Estimates for ideal, clean interfaces

Sn (100) [I4_1/amd]/CaAg (010) [Cmcm] was studied in surrogate r2SCAN+rVV10, where its work of separation equals 1.45 J/m². Within surrogate r2SCAN+rVV10, ScPt3 (111) [Pm-3m]/SrTiO3 (110) [Pm-3m] (remark: this method failed a lab check: work of separation) is found to have a work of separation of 1.4 J/m². SrPd5 (11-21) [P6/mmm]/VIr3 (111) [Pm-3m] was studied in surrogate r2SCAN+rVV10, where its work of separation equals 3.66 J/m². Within surrogate r2SCAN+rVV10, Ta (111) [Im-3m]/KTbS2 (0001) [R-3m] (remark: this method failed a lab check: work of separation) is found to have a work of separation of 0.44 J/m². Within surrogate r2SCAN+rVV10, P63/mmc Zn(0001) on I4/mcm Zr2Si(001) is found to have a work of separation of 3.02 J/m². Within surrogate r2SCAN+rVV10, P42/mmc PtS(001) on Fm-3m SnTe(100) is found to have a work of separation of 0.39 J/m². Within surrogate r2SCAN+rVV10, MgPd (110) [Pm-3m]/GaSb (100) [F-43m] (remark: this method failed a lab check: work of separation) is found to have a work of separation of 1.77 J/m². Within surrogate r2SCAN+rVV10, Pnma Ni2Si(001) on Pm-3m CsCl(110) (remark: this method failed a lab check: work of separation) is found to have a work of separation of 0.61 J/m². BaO (100) [Fm-3m]/CaTiO3 (100) [Pnma] was studied in surrogate r2SCAN+rVV10, where its work of separation equals 0.67 J/m². Fm-3m NbC(100) on P-62m TaN(11-20) was studied in surrogate r2SCAN+rVV10, where its work of separation equals 1.28 J/m². LaPt2 (110) [Fd-3m]/SnWO4 (010) [Pnna] was studied in surrogate r2SCAN+rVV10 (remark: this method failed a lab check: work of separation), where its work of separation equals 2.13 J/m². Within surrogate r2SCAN+rVV10, Pt (111)/YPO4 (100) (zircon type) (remark: this method failed a lab check: a work of adhesion's change between two substrates) is found to have a work of separation of 0.85 J/m². Within surrogate r2SCAN+rVV10, Mo3Si (110) [Pm-3n]/LiBr (100) [Fm-3m] (remark: this method failed a lab check: work of separation) is found to have a work of separation of 0.78 J/m². CuAu (101)/MoO2 (010) (tugarinovite type) was studied in surrogate r2SCAN+rVV10 (remark: this method has passed no lab check, and failed one on pairs that react), where its work of separation equals 0.85 J/m². RuO2 (101) [P4_2/mnm]/LaAlO3 (10-11) [R-3c] was studied in surrogate r2SCAN+rVV10 (remark: this method failed a lab check: work of separation), where its work of separation equals 1.44 J/m². Within surrogate r2SCAN+rVV10, CaMg2N2 (0001) [P-3m1]/HfGeO4 (112) [I4_1/a] is found to have a work of separation of 2.05 J/m². Ni3P (100) [I-4]/CuSe2 (101) [Pnnm] was studied in surrogate r2SCAN+rVV10, where its work of separation equals 2.01 J/m². TiW (110) [Fd-3m] [bcc (110)]/Ni2Ge (001) [Pnma] was studied in surrogate r2SCAN+rVV10, where its work of separation equals 5.02 J/m². NdS (100) [Fm-3m]/AlP (110) [F-43m] was studied in surrogate r2SCAN+rVV10 (remark: this method failed a lab check: work of separation), where its work of separation equals 0.89 J/m². Within surrogate r2SCAN+rVV10, MoC (10-11) [P-6m2]/BaZnF4 (110) [Cmc2_1] (remark: this method failed a lab check: work of separation) is found to have a work of separation of 1.64 J/m². HfTe3 (001) [P2_1/m]/LiRhO2 (10-14) [R-3m] was studied in surrogate r2SCAN+rVV10 (remark: this method failed a lab check: work of separation), where its work of separation equals 1.17 J/m². Within surrogate r2SCAN+rVV10, WC (10-11) [P-6m2]/Ni2Ge (101) [Pnma] is found to have a work of separation of 4.18 J/m². Pt2B (0001) [P6_3/mmc]/Nb3Au (100) [Pm-3n] was studied in surrogate r2SCAN+rVV10, where its work of separation equals 4.12 J/m². Mg (0001) [P6_3/mmc]/GaTe (20-1) [C2/m] was studied in surrogate r2SCAN+rVV10 (remark: this method failed a lab check: work of separation), where its work of separation equals 0.28 J/m². CuSe2 (001) [Pnnm]/CdCl2 (0001) [R-3m] was studied in surrogate r2SCAN+rVV10 (remark: this method failed a lab check: work of separation), where its work of separation equals 0.2 J/m². Within surrogate r2SCAN+rVV10, CrB4 (001) [Pnnm]/Al2O3 (0001) [R-3c] (remark: this method failed a lab check: work of separation) is found to have a work of separation of 1.51 J/m². Within surrogate r2SCAN+rVV10, Mo5Si3 (110) [I4/mcm]/NbIr (101) [P4/mmm] is found to have a work of separation of 4.45 J/m². Ca (111)/RuO2 (110) (rutile type) was studied in surrogate r2SCAN+rVV10 (remark: this method has passed no lab check, and failed one on pairs that react), where its work of separation equals 4 J/m². Within surrogate r2SCAN+rVV10, Ta(110) on TiSi2(001) (C54 structure) (remark: this method has passed no lab check, and failed one on pairs that react) is found to have a work of separation of 4.71 J/m². Within surrogate r2SCAN+rVV10, P-3m1 Ta2C(10-10) on I4/mcm Nb5Ge3(110) is found to have a work of separation of 6.37 J/m². Pt2Si3 (0001) [P6_3/mmc]/Ba2ZnAs2 (110) [Ibam] was studied in surrogate r2SCAN+rVV10 (remark: this method failed a lab check: work of separation), where its work of separation equals 1.14 J/m². Hf5Te4 (110) [I4/m]/TlBr (110) [Pm-3m] was studied in surrogate r2SCAN+rVV10 (remark: this method failed a lab check: work of separation), where its work of separation equals 0.59 J/m².